Machine-learning estimates, not calculations

kesterite Cu2ZnGeTe4(001) with a tetragonal CdSnAs2(100) overlayer by estimated r²SCAN+rVV10 → work of separation 0.73 J/m²
orthorhombic ZnSiN2(010) with a cubic ScB12(100) overlayer by estimated r²SCAN+rVV10 (remark: this method failed a lab check: work of separation) → work of separation 3.67 J/m²
rhombohedral LaAlO3(0001) with a rhombohedral GaF3(01-12) overlayer by estimated r²SCAN+rVV10 → work of separation 1.27 J/m²
monoclinic TiS3(001) with a hexagonal C(0001) overlayer by estimated r²SCAN+rVV10 (remark: this method failed a lab check: work of separation) → work of separation 0.33 J/m²
trigonal BaZnO2(10-12) with a bcc Na(100) overlayer by estimated r²SCAN+rVV10 (remark: this method failed a lab check: work of separation) → work of separation 0.95 J/m²
orthorhombic Ca2Si(011) with a C15 HfMo2(110) overlayer by estimated r²SCAN+rVV10 (remark: this method failed a lab check: work of separation) → work of separation 2.42 J/m²
P4132 Ta3Al2C(100) on C2/c BiVO4(010) by estimated r²SCAN+rVV10 (remark: this method failed a lab check: work of separation) → work of separation 2.45 J/m²
tetragonal SrGa4(101) with a rhombohedral Sb(0001) overlayer by estimated r²SCAN+rVV10 → work of separation 0.71 J/m²
Pm-3m MgAg(110) on Cmcm ZrSi2(021) by estimated r²SCAN+rVV10 → work of separation 1.94 J/m²
Cmcm TiSi2(010) on P-43m Cu3NbSe4(100) by estimated r²SCAN+rVV10 (remark: this method failed a lab check: work of separation) → work of separation 1.48 J/m²
trigonal Sb2Te(0001) with a hexagonal TaB2(10-11) overlayer by estimated r²SCAN+rVV10 → work of separation 0.88 J/m²
CsCl-type PrHg(110) with a cubic LaPb3(100) overlayer by estimated r²SCAN+rVV10 → work of separation 1.46 J/m²
orthorhombic ScGe(111) with a tetragonal Pt3Ge(112) overlayer by estimated r²SCAN+rVV10 → work of separation 3.12 J/m²
C2/c NdNbO4(22-1) on R-3m NaHoS2(0001) by estimated r²SCAN+rVV10 → work of separation 0.6 J/m²
Im-3m W(100) on I-42d CuBS2(103) by estimated r²SCAN+rVV10 (remark: this method failed a lab check: work of separation) → work of separation 2.87 J/m²
cubic MgPd(100) with a rock-salt TbAs(100) overlayer by estimated r²SCAN+rVV10 → work of separation 1.97 J/m²